Estimated by a model fitted to DFT

ML-hybrid DFT (HSE06) run on TiO2 (P42/mnm), Mn migration by the interstitial mechanism, rutile, charge +2 finished: migration barrier = 0.87 eV
ML-hybrid DFT (HSE06) run on β-Si3N4 (P63/m), In on Si's site next to P on N's site finished: pairing energy (neutral defects, > 0 is attractive) = 1.44 eV
ML-estimated hybrid DFT (HSE06) run on InP (indium phosphide), complex of the Li interstitial and the vanadium interstitial finished: pairing energy (Li(i)^• + vanadium(i)^••• → (Li(i)-vanadium(i))^••••, > 0 is attractive) = -0.78 eV
ML-hybrid DFT (HSE06) run on zircon-type HfO4Si, Mo(Si)–Ta(Si) pair (remark: shallow levels aren't counted) finished: (-3/-2) charge transition level above the VBM = 6.78 eV
estimated hybrid DFT (HSE06) run on theta-Al2O3, C(O)–Ga(Al) pair (remark: shallow levels aren't counted) finished: (0/+2) charge transition level above the VBM = 2.25 eV
ML-hybrid DFT (HSE06) run on alpha-quartz O2Si (P3_221), Li(i)–Na(i) pair (remark: shallow levels aren't counted) finished: (0/+2) charge transition level above the VBM = 5.12 eV
estimated hybrid DFT (HSE06) run on zinc-blende Si0.5Ge0.5, N(Si)–O(Ge) pair, long-range-ordered alloy (remark: shallow levels aren't counted) finished: donor ionization energy (0/+1) = 0.26 eV
surrogate hybrid DFT (HSE06) run on 4H-CSi, As(C)–Ge(C) pair finished: pairing energy (Fermi energy at mid-gap, > 0 is attractive) = -0.19 eV